ML-r2SCAN+rVV10 with HSE06 band edges predicts that Pt(001) deposited on NaTaO₃(010) (orthorhombic perovskite structure) has an electron barrier of 1.13 eV.
ML-r2SCAN+rVV10 with HSE06 band edges predicts that Cu3Au(111) on YOF(0001) (rhombohedral oxyfluoride structure) has an electron barrier of 3.47 eV.
ML-r2SCAN+rVV10 with HSE06 band edges predicts that La(001) deposited on LaOBr(001) (matlockite structure) has an electron barrier of 0.58 eV.
ML-r2SCAN+rVV10 with HSE06 band edges gives Cu₃Au(111) deposited on Ga₂O₃(011̄2) (corundum structure) an electron barrier of 1.47 eV.
ML-r2SCAN+rVV10 with HSE06 band edges predicts that La(001) deposited on BaSO₄(001) (baryte structure) has an electron barrier of 2.14 eV.
ML-r2SCAN+rVV10 with HSE06 band edges gives RuAl(110) on ThO2(110) (fluorite structure) an electron barrier of 2.94 eV.
ML-r2SCAN+rVV10 with HSE06 band edges gives Pb(001) on SrHfO3(001) (orthorhombic perovskite structure) an electron barrier of 2.09 eV.
ML-r2SCAN+rVV10 with HSE06 band edges predicts that Ni(001) deposited on Y₂Si₂O₇(111) (thortveitite structure) has an electron barrier of 2.42 eV.
ML-r2SCAN+rVV10 with HSE06 band edges predicts that Sc(0001) on Al-ended LiAlO2(101) (γ-LiAlO2 structure) has an electron barrier of 2.03 eV.
ML-r2SCAN+rVV10 with HSE06 band edges predicts that Al₃Sc(111) deposited on KBr(110) (rock salt structure) has an electron barrier of 2.11 eV.
ML-r2SCAN+rVV10 with HSE06 band edges predicts that Ta(110) deposited on Sr-ended SrHfO₃(101) (orthorhombic perovskite structure) has an electron barrier of 1.24 eV.
ML-r2SCAN+rVV10 with HSE06 band edges predicts that Ag(001) on NaCl(110) (rock salt structure) has an electron barrier of 2.62 eV.
ML-r2SCAN+rVV10 with HSE06 band edges predicts that Mo(110) on Pb-ended PbTiO3(100) (tetragonal perovskite structure) has an electron barrier of 0.69 eV.
ML-r2SCAN+rVV10 with HSE06 band edges gives Cu(111) deposited on Si₃N₄(0001) (α-silicon nitride structure) an electron barrier of 3.98 eV.
ML-r2SCAN+rVV10 with HSE06 band edges predicts that Sn(100) on CaWO4(001) (scheelite structure) has an electron barrier of 1.16 eV.
ML-r2SCAN+rVV10 with HSE06 band edges gives Ir(111) deposited on ZrO2-ended BaZrO₃(001) (cubic perovskite structure) an electron barrier of 2.27 eV.